Approximate values: calculated results with some random noise added.

When Ge-site Al adjacent to O-site F in tetragonal germanium dioxide is treated with approximate r2SCAN meta-GGA, the pairing energy for Al$_\text{Ge}^{-1}$ + F$_\text{O}^{+1}$ -> (Al$_\text{Ge}$–F$_\text{O}$)$^{0}$ (energy released on pairing) is 0.47 eV.
Based on approximate HSE06 hybrid DFT, the pairing energy for Sn$_\text{Ge}^{0}$ + F$_\text{i}^{-1}$ -> (Sn$_\text{Ge}$–F$_\text{i}$)$^{-1}$ (energy released on pairing) for Ge-site Sn adjacent to interstitial F in zincblende SiGe (an ordered alloy) (remark: Sn_Ge(0) can rearrange into a lower defect; F_i can rearrange into a lower defect) is estimated at about 0.02 eV.
Checked the approximate r2SCAN meta-GGA pairing energy for F$_\text{O}^{+1}$ + V$_\text{O}^{+2}$ -> (F$_\text{O}$–V$_\text{O}$)$^{+3}$ (energy released on pairing) for F on O's site next to a vacancy of O in wurtzite BeO (P63mc) and got -1.39 eV.
The predicted pairing energy for La$_\text{Hf}^{-1}$ + N$_\text{O}^{+4}$ -> (La$_\text{Hf}$–N$_\text{O}$)$^{+3}$ (energy released on pairing) for Hf-site La adjacent to O-site N in hafnon (hafnium silicate) (remark: the host may rearrange around La_Hf–N_O(+3)), using approximate r2SCAN meta-GGA, is 1.95 eV.
We report the approximate HSE06 hybrid DFT pairing energy for O$_\text{P}^{+1}$ + H$_\text{i}^{+1}$ -> (O$_\text{P}$–H$_\text{i}$)$^{+2}$ (energy released on pairing) for P-site O adjacent to interstitial H in InP (indium phosphide) as 0.79 eV.
Result for Hf-site Ti adjacent to the Hf vacancy in monoclinic hafnium oxide (remark: some electrons of Ti_Hf–v_Hf(-5) may be the host's own; Ti_Hf–v_Hf(-5) may not be converged; Ti_Hf–v_Hf can rearrange into a lower defect; v_Hf(-4) may not be converged), approximate r2SCAN meta-GGA level, pairing energy for Ti$_\text{Hf}^{-1}$ + V$_\text{Hf}^{-4}$ -> (Ti$_\text{Hf}$–V$_\text{Hf}$)$^{-5}$ (energy released on pairing): -0.45 eV.
The pairing energy for E$_{F}$ = E$_{v}$ + E$_{g}$/2 (energy released on pairing) that approximate HSE06 hybrid DFT assigns to substitutional Ge adjacent to interstitial Ni in Si (silicon) (remark: Ge_Si–Ni_i(0) is lower with its parts further apart) is about 0.33 eV.
Here the pairing energy for Al$_\text{Hf}^{0}$ + F$_\text{O}^{+1}$ -> (Al$_\text{Hf}$–F$_\text{O}$)$^{+1}$ (energy released on pairing) for Hf-site Al adjacent to O-site F in ferroelectric orthorhombic hafnium oxide is given by approximate PBE0 as about 0.26 eV.
The approximate r2SCAN meta-GGA value of the pairing energy for Y$_\text{Ti}^{+1}$ + Y$_\text{Ti}^{+1}$ -> (Y$_\text{Ti}$–Y$_\text{Ti}$)$^{+2}$ (energy released on pairing) for Y on Ti's site next to Y on Ti's site in anatase TiO2 (I41/amd) (remark: the host may rearrange around Y_Ti–Y_Ti(+2); the host may rearrange around Y_Ti(+1)) is about 0.1 eV.
For B on Si's site next to Sc on Si's site in 4H-SiC (P63mc), the approximate r2SCAN meta-GGA pairing energy for B$_\text{Si}^{-1}$ + Sc$_\text{Si}^{-1}$ -> (B$_\text{Si}$–Sc$_\text{Si}$)$^{-2}$ (energy released on pairing) is -0.8 eV.
Turning to interstitial H next to interstitial H in monoclinic HfO2 (P21/c), the approximate r2SCAN meta-GGA pairing energy for H$_\text{i}^{-1}$ + H$_\text{i}^{+1}$ -> (H$_\text{i}$–H$_\text{i}$)$^{0}$ (energy released on pairing) amounts to 0.95 eV.
In the approximate HSE06 hybrid DFT description of Y-site Hf adjacent to O-site N in cubic yttrium oxide (Ia$\bar{3}$, no. 206), the pairing energy for Hf$_\text{Y}^{+1}$ + N$_\text{O}^{0}$ -> (Hf$_\text{Y}$–N$_\text{O}$)$^{+1}$ (energy released on pairing) is about 0.08 eV.
The approximate r2SCAN meta-GGA number for the pairing energy for Mg$_\text{Ga}^{0}$ + Zn$_\text{Ga}^{+1}$ -> (Mg$_\text{Ga}$–Zn$_\text{Ga}$)$^{+1}$ (energy released on pairing) of Mg on Ga's site next to Zn on Ga's site in beta-Ga2O3 (C2/m) (remark: the host may rearrange around Mg_Ga–Zn_Ga(+1)) is 0.5 eV.
